# Surrogate-model predictions for real and hypothetical materials (not first-principles results)

When Y3In3Sn5 (P-43m) is calculated with ML-r2SCAN+rVV10, the theoretical density is 7.08 g/cm^3.